Surrogate-model predictions

Compound & Space group & Case & Functional & Result \\
\hline
polar orthorhombic hafnia & Pca2$_{1}$ & Mg–Na complex (MgHf–NaHf) & surrogate HSE & binding energy (positive if they attract) (between neutral defects) 1.44 eV \\
β-silicon carbide & - & B–Mn complex (B$_{\mathrm{Si}}$–Mn$_{\mathrm{i}}$) & ML-predicted HSE & binding energy (positive if they attract) (Fermi level at mid-gap) 2.43 eV \\
low quartz (silica) & - & Ag–Ga complex (AgSi–GaSi) & estimated HSE & binding energy (positive if they attract) (Ag_Si(0) + Ga_Si(0) → Ag_Si–Ga_Si(0)) 1.27 eV \\
wurtzite gallium nitride & - & S–vacancy complex (SN–VGa) & ML-HSE & binding energy (positive if they attract) (S_N(+1) + v_Ga(-3) → S_N–v_Ga(-2)) 2.9 eV \\
α-aluminum oxide & - & Te–Y complex (TeO–YAl) & surrogate HSE & binding energy (positive if they attract) (between neutral defects) 0.37 eV \\